Neural-network predictions for materials that may not exist (not calculations)

Task: estimate the ML-r2SCAN result for an amorphous SiO2/HfO2 stack with an oxide layer whose cations are 50% boron and 50% europium (remark: a learned potential made the glass; this method failed a lab check; the HfO2 is largely crystalline).
Answer: threshold voltage shift -0.340 V